1. NH4Ti(NH3)O(PO4) (space group P21): ML-r2SCAN+U+rVV10 shifted to the HSE06 gap direct absorption at 589 nm 0.0 per μm
2. RbTaSi3O9 (space group P-6c2, hexagonal): ML-r2SCAN shifted to the HSE06 gap direct absorption at 589 nm 0.0 per μm
3. ZnInBiTe3Se (space group P1, triclinic): ML-r2SCAN+rVV10 shifted to the HSE06 gap direct absorption at 589 nm 9.6 per μm
4. Ti3SeS8 (space group R-3m, rhombohedral): ML-r2SCAN+rVV10 shifted to the HSE06 gap direct absorption at 589 nm 30.4 per μm
5. Cs2KLiHf2S6 (space group P41, tetragonal): ML-r2SCAN+rVV10 shifted to the HSE06 gap direct absorption at 589 nm 0.0 per μm
6. C8H13NO6 (space group P21, monoclinic): ML-r2SCAN+rVV10 shifted to the HSE06 gap direct absorption at 589 nm 0.0 per μm
7. In2GeSe (space group I-42d): ML-r2SCAN+rVV10 shifted to the HSE06 gap direct absorption at 589 nm 21.7 per μm
8. cesium sodium thorium sulfide Cs3NaTh2S6 (space group C2/m, monoclinic): ML-r2SCAN+rVV10 shifted to the HSE06 gap direct absorption at 589 nm 0.0 per μm
9. Ge4P9Se6O3 (space group P21, monoclinic): ML-r2SCAN+rVV10 shifted to the HSE06 gap direct absorption at 589 nm 1.8 per μm
10. praseodymium nickel oxide Pr2NiO4 (space group Cmce, orthorhombic): ML-r2SCAN+U shifted to the HSE06 gap direct absorption at 589 nm 0.0 per μm
11. H2TaUN4 (space group I-4m2): ML-r2SCAN shifted to the HSE06 gap direct absorption at 589 nm 1.6 per μm
12. C11H16Cl2O4S (space group Cm, monoclinic): ML-r2SCAN+rVV10 shifted to the HSE06 gap direct absorption at 589 nm 0.0 per μm
13. Cs2GeCl8 (space group C2/m): ML-r2SCAN shifted to the HSE06 gap direct absorption at 589 nm 0.0 per μm
14. Dy(PS3)3 (space group P21/c, monoclinic): ML-r2SCAN+rVV10 shifted to the HSE06 gap direct absorption at 589 nm 0.0 per μm
15. ZrZnAgAsS5 (space group P2/c): ML-r2SCAN shifted to the HSE06 gap direct absorption at 589 nm 2.2 per μm
16. Sr2Ba(PO4)2 (space group R-3m, rhombohedral): ML-r2SCAN shifted to the HSE06 gap direct absorption at 589 nm 0.0 per μm